## AlSb(001)–TiZn<sub>2</sub> interface
ML-DFT (r2SCAN) results
specific interface energy γ<sub>i</sub>: 0.84 J m⁻²

## ZnO(000-1)–Nb<sub>3</sub>Sn interface
ML-DFT (r2SCAN) results
specific interface energy γ<sub>i</sub>: -1.49 J m⁻²

## BAs(001)–HfRu interface
ML-DFT (r2SCAN) results
specific interface energy γ<sub>i</sub>: 1.16 J m⁻²

## InAlAs<sub>2</sub>(001)–Pt<sub>2</sub>Ge interface
ML-DFT (r2SCAN) results
specific interface energy γ<sub>i</sub>: 0.29 J m⁻²

## Si(001)–LaGa<sub>2</sub> interface, with segregated Ga
ML-DFT (r2SCAN) results
specific interface energy γ<sub>i</sub>: 0.55 J m⁻²

## AlSb(110)–PdSi interface
ML-DFT (r2SCAN) results
specific interface energy γ<sub>i</sub>: 0.44 J m⁻²

## Cd<sub>2</sub>SeTe(001)–TiGe<sub>2</sub> interface
ML-DFT (r2SCAN) results
specific interface energy γ<sub>i</sub>: 0.71 J m⁻²

## PdAs2 on CdZnTe2(001)
ML-DFT (r2SCAN) results
specific interface energy γ<sub>i</sub>: 0.88 J m⁻²